zirconium oxide [P21/c], chlorine-on-oxygen substitution (Cl_O) by an ML model of the study of a defect (r2SCAN, against HSE06's band edges) (remark: further charges may be stable) => defect formation energy E_f (EF at midgap, most favorable chemical potentials) 0.6 eV
SnSiO4 [I41md], oxygen self-interstitial (O_i), in the growth regime where the defect forms most readily by ML-r2SCAN with HSE06 band edges (remark: further charges may be stable) => ΔHf (EF = E_VBM + Eg/2) 3.9 eV
tritin tetraoxide [P42/mbc], fluorine-on-oxygen substitution (F_O), in the growth regime where the defect forms most readily by ML-r2SCAN with HSE06 band edges (remark: further charges may be stable) => ΔHf (EF = E_VBM + Eg/2) 0.6 eV
TeSe [P1], bromine-on-selenium substitution (Br_Se), in the growth regime where the defect forms most readily by ML-r2SCAN+rVV10 with HSE06 band edges (remark: further charges may be stable) => ΔHf (EF = E_VBM + Eg/2) 1.2 eV
ZnBe2Se3 [Fdd2], interstitial sodium (Na_i) by an ML model of the study of a defect (r2SCAN, against HSE06's band edges) (remark: further charges may be stable) => defect formation energy E_f (EF at midgap, most favorable chemical potentials) 2.3 eV
ScPtSb [F-43m], O on Sb's site, in the growth that favours it most by ML-r2SCAN with HSE06 band edges (remark: further charges may be stable) => ΔHf (EF = E_VBM + Eg/2) 4.6 eV
AgSi2BO6 [C2/c], chlorine-on-oxygen substitution (Cl_O), in the growth regime where the defect forms most readily by ML-r2SCAN with HSE06 band edges (remark: further charges may be stable) => ΔHf (EF = E_VBM + Eg/2) 3.4 eV
GeSe3S [P31], nitrogen-on-sulfur substitution (N_S), in the growth regime where the defect forms most readily by ML-r2SCAN+rVV10 with HSE06 band edges (remark: further charges may be stable) => ΔHf (EF = E_VBM + Eg/2) 2.8 eV
MgHf2O5 [Cmcm], Al on Hf's site, in the growth that favours it most by ML-r2SCAN with HSE06 band edges (remark: further charges may be stable) => ΔHf (EF = E_VBM + Eg/2) 0.8 eV
Ag2ZnSiS4 [Pc], phosphorus-on-silicon substitution (P_Si), in the growth regime where the defect forms most readily by ML-r2SCAN with HSE06 band edges (remark: further charges may be stable) => ΔHf (EF = E_VBM + Eg/2) 0.7 eV
LiYSiO4 [P21/c], silicon self-interstitial (Si_i) by an ML model of the study of a defect (r2SCAN, against HSE06's band edges) (remark: further charges may be stable) => defect formation energy E_f (EF at midgap, most favorable chemical potentials) 3.2 eV
Lu5GaS9 [P-1], calcium-on-lutetium substitution (Ca_Lu), in the growth regime where the defect forms most readily by ML-r2SCAN with HSE06 band edges (remark: further charges may be stable) => ΔHf (EF = E_VBM + Eg/2) 0.4 eV
BiSiBO5 [P31], lead-on-bismuth substitution (Pb_Bi) by an ML model of the study of a defect (r2SCAN, against HSE06's band edges, with one trapped carrier's self-interaction removed) (remark: further charges may be stable) => defect formation energy E_f (EF at midgap, most favorable chemical potentials) 0.0 eV
CoGeTe [Pbca], iodine-on-tellurium substitution (I_Te), in the growth regime where the defect forms most readily by ML-r2SCAN with HSE06 band edges (remark: further charges may be stable) => ΔHf (EF = E_VBM + Eg/2) 1.5 eV
Cs4PrDy2BiSeS7 [R3m], dysprosium vacancy (V_Dy), in the growth regime where the defect forms most readily by ML-r2SCAN+rVV10 with HSE06 band edges (remark: further charges may be stable) => ΔHf (EF = E_VBM + Eg/2) 1.8 eV
CuNb3O8 [P21/c], silicon-on-niobium substitution (Si_Nb), in the growth regime where the defect forms most readily by ML-r2SCAN with HSE06 band edges (remark: further charges may be stable) => ΔHf (EF = E_VBM + Eg/2) 0.7 eV
InGa3N4 [Cm], silicon-on-gallium substitution (Si_Ga) by an ML model of the study of a defect (r2SCAN, against HSE06's band edges) (remark: further charges may be stable) => defect formation energy E_f (EF at midgap, most favorable chemical potentials) -0.6 eV
Zr3GeO8 [I-42m], nickel-on-zirconium substitution (Ni_Zr), in the growth regime where the defect forms most readily by ML-r2SCAN with HSE06 band edges (remark: further charges may be stable) => ΔHf (EF = E_VBM + Eg/2) 0.7 eV
In3AsP2 [Cc], silicon-on-phosphorus substitution (Si_P), in the growth regime where the defect forms most readily by ML-r2SCAN+rVV10 with HSE06 band edges (remark: further charges may be stable) => ΔHf (EF = E_VBM + Eg/2) 0.9 eV
La2ScAlO6 [P21/c], hafnium-on-lanthanum substitution (Hf_La), in the growth regime where the defect forms most readily by ML-r2SCAN with HSE06 band edges (remark: further charges may be stable) => ΔHf (EF = E_VBM + Eg/2) 0.5 eV
ScAlF6 [R-3], fluorine self-interstitial (F_i), in the growth regime where the defect forms most readily by ML-r2SCAN with HSE06 band edges (remark: further charges may be stable) => ΔHf (EF = E_VBM + Eg/2) 0.9 eV
BaSr2F6 [I4/mmm], sulfur-on-fluorine substitution (S_F), in the growth regime where the defect forms most readily by ML-r2SCAN with HSE06 band edges (remark: further charges may be stable) => ΔHf (EF = E_VBM + Eg/2) 3.2 eV
Lu2O2Se [I212121], F on O's site by an ML model of the study of a defect (r2SCAN, against HSE06's band edges) (remark: further charges may be stable) => defect formation energy E_f (EF at midgap, most favorable chemical potentials) -0.6 eV
GaPO4 [P3121], Cl on O's site, in the growth that favours it most by ML-r2SCAN with HSE06 band edges (remark: further charges may be stable) => ΔHf (EF = E_VBM + Eg/2) 1.2 eV